Surrogate-model predictions

With ML-estimated HSE06, we obtain for Mo in place of one Hf atom paired with Sn in place of one Hf atom in polar orthorhombic HfO2 (remark: shallow levels aren't counted) a CBM-referenced depth of ε(+2/+1) of 3.28 eV.
With ML-HSE06, we obtain for a complex of the In-on-Zr substitution and the Ga-on-Zr substitution at nearest-neighbour separation in monoclinic ZrO2 (P21/c) (remark: shallow levels aren't counted) a transition level below conduction band (+1/0) of 4.79 eV.